Output of a DFT surrogate for known or invented materials (not first-principles results):

With ML-r2SCAN with HSE06 band edges, we obtain for an aluminum atom occupying a beryllium lattice site in ordered Mg0.5Zn0.5BeS2 (space group P-4m2, tetragonal) (at the allowed chemical potentials that minimize its formation energy) (remark: further charges may be stable) a ΔH_f (E_F = E_VBM + E_g/2) of -0.32 eV.